Estimated by a model fitted to DFT

## cubic Nb(110)/tetragonal NiF2(110)
surrogate r2SCAN+rVV10 results
remark: this method failed a lab check: work of separation
work of separation: 1.21 J m-2

## tetragonal YB4(100)/hexagonal CaAgAs(0001)
surrogate r2SCAN+rVV10 results
remark: this method failed a lab check: work of separation
work of separation: 1.85 J m-2

## cubic YPt3(100)/orthorhombic PdP2O6(010)
surrogate r2SCAN+rVV10 results
remark: this method failed a lab check: work of separation
work of separation: 1.45 J m-2

## Fm-3m LaSb(100) on P4/mmm Sr2Nb5O9(001)
surrogate r2SCAN+rVV10 results
work of separation: 0.84 J m-2